Rough figures, taken from calculations and perturbed at random.

Note that the approximate HSE06 metastable (2-/1-) CTL below the CBM for the Lu_Hf-Sr_Hf complex in baddeleyite-type hafnium dioxide (remark: the host may rearrange around Lu_Hf–Sr_Hf(-1)) is 4.44 eV.
With approximate HSE06, the metastable (0/1+) CTL below the CBM for F_O in wurtzite beryllia (P63mc) is about 1.60 eV.
Density functional theory with approximate HSE06 puts the metastable (0/1+) CTL below the CBM for the Zr_Hf-H_i complex in hafnium dioxide (Pca21) at 0.9 eV.
Going by approximate HSE06, the metastable (1-/0) CTL below the CBM for N on O's site next to Zn on In's site in bixbyite In2O3 (Ia-3) should be about 0.5 eV.
Q: What is the approximate HSE06 metastable (2-/1-) CTL below the CBM for P on Si's site next to Ti on Si's site in β-Si3N4 (P63/m)? A: 1.73 eV.
Next is P on Te's site next to P on Te's site in ZnTe (F-43m) (remark: a level of P_Te–P_Te(-1) may be missing; a lower state of P_Te–P_Te(-1) may be missing), where approximate HSE06 puts the metastable (2-/1-) CTL below the CBM at about 2.49 eV.
Applied to the W_In-V_In complex in cubic indium sesquioxide, approximate HSE06 gives the metastable (1+/2+) CTL below the CBM as 1.7 eV.
Turning to Ge on La's site in hexagonal La2O3 (P-3m1), the approximate HSE06 metastable (1-/0) CTL below the CBM amounts to 2.7 eV.
Within the approximate HSE06 approximation, the metastable (1+/2+) CTL below the CBM for the C_O-V_O complex in hafnium zirconate (Pc, alloy with ordered site occupancy) takes the value 2.55 eV.
The metastable (0/1+) CTL below the CBM that approximate HSE06 assigns to the Sn_Ga-V_Zn complex in indium gallium zinc oxide (P2/m, alloy with ordered site occupancy) is 1.8 eV.
Result for F on O's site next to Sn on Zn's site in wurtzite ZnO (P63mc), approximate HSE06 level, metastable (1+/2+) CTL below the CBM: 1.76 eV.
Modelling the In_Hf-S_O complex in m-hafnium dioxide (remark: In_Hf–S_O(+7) may not be converged; a level of In_Hf–S_O may be missing) with approximate HSE06, one finds that the metastable (6+/7+) CTL below the CBM is about 4.43 eV.
Method: approximate HSE06; property: metastable (1-/0) CTL below the CBM; structure: the V_Hf-V_O complex in hafnium orthosilicate (I41/amd); value: about 5.78 eV.
For the Ga_Sn-Ga_Sn complex in alpha-stannous oxide (P4/nmm), approximate HSE06 gives the metastable (1+/2+) CTL below the CBM as 0.37 eV.
Within the approximate HSE06 approximation, the metastable (0/1+) CTL below the CBM for the Si_Zr-Ta_Zr complex in monoclinic zirconium oxide takes the value 0.17 eV.
Approximate HSE06 metastable (1-/0) CTL below the CBM for Al on Ga's site next to interstitial F in wurtzite GaN (P63mc) (remark: Al_Ga–F_i can rearrange into a lower defect): about 2.64 eV.
